Machine-learning estimates, not calculations

## F-43m NiMnSb(111) on Pm-3n Nb3Te(111)
ML-r²SCAN+rVV10 results
work per unit area to separate the interface into two free surfaces: 3.6 J/m2

## Mo(110) on V-terminated VB$_{2}$(0001)
ML-r²SCAN+rVV10 results
remark: this method has passed no lab check, and failed one on pairs that react
reversible work per unit area to separate the interface into two free surfaces: 6.13 J/m2

## Im-3m Fe(110) on Pnma ZrPtGe(001)
ML-r²SCAN+rVV10 results
work per unit area to separate the interface into two free surfaces: 3.75 J/m2

## TiSi$_{2}$(010) [Cmcm]/ZrSe$_{3}$(001) interface
ML-r²SCAN+rVV10 results
remark: this method failed a lab check: work of separation
work per unit area to separate the interface into two free surfaces: 1.6 J/m2

## Ni$_{3}$C(10-14)/LaZn$_{5}$(11-21) interface
ML-r²SCAN+rVV10 results
work per unit area to separate the interface into two free surfaces: 3.58 J/m2

## K(110) on BaO(001)
ML-r²SCAN+rVV10 results
remark: this method failed a lab check: a work of adhesion's change between two substrates
reversible work per unit area to separate the interface into two free surfaces: 0.24 J/m2

## Cu(110)/SrF$_{2}$(111) interface
ML-r²SCAN+rVV10 results
remark: this method failed a lab check: work of separation
work per unit area to separate the interface into two free surfaces: 0.65 J/m2

## P-1 Ca2V2O7(101) on Cmc21 Si2N2O(110)
ML-r²SCAN+rVV10 results
work per unit area to separate the interface into two free surfaces: 1.43 J/m2

## RuAl(100)/SrMg(100) interface
ML-r²SCAN+rVV10 results
work per unit area to separate the interface into two free surfaces: 3.51 J/m2

## body-centered cubic W(100)/AlSb(100) interface
ML-r²SCAN+rVV10 results
remark: this method failed a lab check: work of separation
work per unit area to separate the interface into two free surfaces: 3.4 J/m2

## ZrPtGe(001)/SrTiO$_{3}$(100) interface
ML-r²SCAN+rVV10 results
remark: this method failed a lab check: work of separation
work per unit area to separate the interface into two free surfaces: 1.59 J/m2

## β-Co(111)/TaB(010) interface
ML-r²SCAN+rVV10 results
work per unit area to separate the interface into two free surfaces: 5.25 J/m2

## V$_{2}$C(110)/Sr$_{2}$SnS$_{4}$(100) interface
ML-r²SCAN+rVV10 results
remark: this method failed a lab check: work of separation
work per unit area to separate the interface into two free surfaces: 2.49 J/m2

## YIr$_{2}$(110)/MgSe(100) interface
ML-r²SCAN+rVV10 results
remark: this method failed a lab check: work of separation
work per unit area to separate the interface into two free surfaces: 1.79 J/m2

## Pmmn Ag3Sn(100) on I-42d ZnGeP2(110)
ML-r²SCAN+rVV10 results
remark: this method failed a lab check: work of separation
work per unit area to separate the interface into two free surfaces: 1.19 J/m2

## HfC(100)/PtSn(10-10) interface
ML-r²SCAN+rVV10 results
work per unit area to separate the interface into two free surfaces: 1.72 J/m2

## Ru(0001) on TaN-terminated Ta$_{2}$N(10−11)
ML-r²SCAN+rVV10 results
remark: this method has passed no lab check, and failed one on pairs that react
reversible work per unit area to separate the interface into two free surfaces: 3.67 J/m2

## Nb$_{5}$Se$_{4}$(100)/CdCl$_{2}$(0001) interface
ML-r²SCAN+rVV10 results
remark: this method failed a lab check: work of separation
work per unit area to separate the interface into two free surfaces: 0.13 J/m2

## MgF$_{2}$(101)/Mg$_{3}$Sb$_{2}$(0001) interface
ML-r²SCAN+rVV10 results
work per unit area to separate the interface into two free surfaces: 0.69 J/m2

## Hf$_{3}$AlN(001)/LiPd(10-10) interface
ML-r²SCAN+rVV10 results
work per unit area to separate the interface into two free surfaces: 3.67 J/m2

## Yb(110)/Dy$_{2}$O$_{3}$(110) interface
ML-r²SCAN+rVV10 results
remark: this method failed a lab check: work of separation
work per unit area to separate the interface into two free surfaces: 1.58 J/m2

## Au(110)/GaAs(111)B interface
ML-r²SCAN+rVV10 results
remark: this method failed a lab check: work of separation
work per unit area to separate the interface into two free surfaces: 1.91 J/m2

## HfSiS(001)/Re(0001) interface
ML-r²SCAN+rVV10 results
work per unit area to separate the interface into two free surfaces: 1.94 J/m2

## YPo(100)/ScPt(110) interface
ML-r²SCAN+rVV10 results
work per unit area to separate the interface into two free surfaces: 1.33 J/m2

## WB(001)/CuAu(101) interface
ML-r²SCAN+rVV10 results
work per unit area to separate the interface into two free surfaces: 3.18 J/m2

## Fm-3m HfB12(111) on P21/c Pd7Se2(100)
ML-r²SCAN+rVV10 results
work per unit area to separate the interface into two free surfaces: 3.55 J/m2

## TiSi$_{2}$(111) [Fddd]/monoclinic MoO$_{2}$(100) interface
ML-r²SCAN+rVV10 results
work per unit area to separate the interface into two free surfaces: 1.44 J/m2

## TaN(10-10) [P-62m]/V$_{3}$B$_{2}$(110) interface
ML-r²SCAN+rVV10 results
work per unit area to separate the interface into two free surfaces: 4.92 J/m2

## Pm-3m HfIr3(110) on Pnma CaSnO3(010)
ML-r²SCAN+rVV10 results
remark: this method failed a lab check: work of separation
work per unit area to separate the interface into two free surfaces: 3.12 J/m2

## Pm-3m Ni3Si(110) on P21/m TaSe3(001)
ML-r²SCAN+rVV10 results
work per unit area to separate the interface into two free surfaces: 2.47 J/m2

## NbP(101)/HgI$_{2}$(001) interface
ML-r²SCAN+rVV10 results
remark: this method failed a lab check: work of separation
work per unit area to separate the interface into two free surfaces: 1.19 J/m2

## Pm-3m FeRh(100) on P4/mmm CuAu(101)
ML-r²SCAN+rVV10 results
work per unit area to separate the interface into two free surfaces: 3.41 J/m2